Estimates, from a fitted model

Columns: ML-estimated enthalpy of formation [eV/atom]; ML-estimated mean atomic volume [Å³]; ML-estimated total thermal conductivity [W/(m K)]
intermetallic NbRh8 (I4/mmm) = -0.24, 14.09, 66
Ge3Au = 0.04, 19.60, 19
intermetallic Ga2Rh = -0.57, 15.05, 22
intermetallic TiPd2Al = -0.70, 14.91, 9
intermetallic Dy2Ga8PbAu2 = -0.47, 19.59, 17
intermetallic LaGa0.7Co4.3 = -0.19, 15.11, 12
zinc germanide (Zn2Ge) = -0.04, 17.98, 21
GeTe3 (Pm-3n) = -0.08, 30.5, 2.0
intermetallic Co1.1Pt0.9 = -0.11, 13.07, 57
V0.7Ta1.3H0.94 = -0.13, 11.97, 40
HfSi3 = -0.46, 15.89, 26
cesium aluminum selenide (CsAlSe3) = -1.11, 32.4, 0.63
Na4CrO5 = -1.90, 13.70, 2.6
zinc manganese oxide (Zn0.7Mn0.3O) = -1.88, 12.10, 7.6
samarium cobalt nickel oxide (Sm2CoNiO5) = -2.65, 11.95, 2.6
potassium copper oxide (K2CuO2) (P2_1/c) = -1.27, 18.15, 2.3
intermetallic CeSr11 = -0.01, 53.8, 5.2
KCdBr3 (P63/mmc) = -1.48, 30.6, 0.56
magnesium silver molybdenum fluoride (MgAgMoF9) = -2.61, 13.93, 0.9
intermetallic NbTi2 = -0.03, 17.62, 14
hafnium telluride (HfTe) = -0.80, 22.9, 5.0
LaAl0.7Ni4.3 = -0.39, 14.82, 24
YbCs5Se2S2 = -1.58, 39.9, 0.67
AlAs2I9 = -0.36, 41.7, 0.47